Estimated by a model fitted to DFT

titanium trialuminide (112) (I4/mmm)/Co$_2$MnSi (111) (Fm$\bar{3}$m) stack by surrogate r2SCAN+rVV10 -> work of separation per unit area 3.96 J/m²
copper (001)/ditungsten boride (101) by surrogate r2SCAN+rVV10 (remark: this method has passed no lab check, and failed one on pairs that react) -> interface separation energy 4.01 J/m²
trinickel diselenide (10$\bar{1}$1) (R32)/Cu$_{15}$Si$_4$ (100) (I$\bar{4}$3d) stack by surrogate r2SCAN+rVV10 -> work of separation per unit area 1.67 J/m²
hafnium (0001) (P6$_3$/mmc)/cadmium chloride (0001) (R$\bar{3}$m) stack by surrogate r2SCAN+rVV10 (remark: this method failed a lab check: work of separation) -> work of separation per unit area 1.81 J/m²
CuAu$_3$ (110) (Pm$\bar{3}$m)/calcium stannate (001) (Pnma) stack by surrogate r2SCAN+rVV10 (remark: this method failed a lab check: work of separation) -> work of separation per unit area 1.65 J/m²
molybdenum diboride (01$\bar{1}$2) (R$\bar{3}$m)/TiGa$_3$ (001) (I4/mmm) stack by surrogate r2SCAN+rVV10 -> work of separation per unit area 3.63 J/m²
LuRh$_2$ (100) (Fd$\bar{3}$m)/NdZn (100) (Pm$\bar{3}$m) stack by surrogate r2SCAN+rVV10 -> work of separation per unit area 3.68 J/m²
VTc (111) (Pm$\bar{3}$m)/Sr$_3$GaN$_3$ (0001) (P6$_3$/m) stack by surrogate r2SCAN+rVV10 (remark: this method failed a lab check: work of separation) -> work of separation per unit area 3.34 J/m²